Machine-learning estimates, not calculations

Crystal & Method & Remark & Result \\
\hline
Pb(111)/TiSi-terminated Mn5Si3-structured Ti$_{5}$Si$_{3}$(10−11) interface & estimated r2SCAN+rVV10 & this method has passed no lab check, and failed one on pairs that react & interface separation energy 1.68 J/m^2 \\
orthorhombic W$_{2}$C(111)/orthorhombic AlGaN$_{2}$(110) [wurtzite (10-10)] & estimated r2SCAN+rVV10 & this method failed a lab check: work of separation & work of separation per unit area 2.8 J/m^2 \\
Pm-3m KMgF3(110) on Cmcm DyCl3(010) & estimated r2SCAN+rVV10 & - & work of separation per unit area 0.22 J/m^2 \\
hcp Tl(0001)/hexagonal Ru(10-10) & estimated r2SCAN+rVV10 & - & work of separation per unit area 2.56 J/m^2 \\
Cu(001)/pseudobrookite-structured Ta$_{3}$N$_{5}$(011) interface & estimated r2SCAN+rVV10 & this method failed its lab check & interface separation energy 1.52 J/m^2 \\
hexagonal Nb$_{3}$Se$_{4}$(11-20)/tetragonal HfO$_{2}$(001) & estimated r2SCAN+rVV10 & this method failed a lab check: work of separation & work of separation per unit area 0.87 J/m^2 \\
Pnnm InS(010) on R-3m RbHoS2(0001) & estimated r2SCAN+rVV10 & - & work of separation per unit area 0.3 J/m^2 \\
tetragonal Hf$_{3}$Si$_{2}$(110)/orthorhombic Nb$_{3}$B$_{4}$(101) & estimated r2SCAN+rVV10 & - & work of separation per unit area 4.73 J/m^2 \\